Surrogate-model predictions for known or invented materials (not calculations).

monolayer WSi2N4 on HfSiS by ML-r2SCAN+rVV10 -> rigid work of separation 0.32 J/m²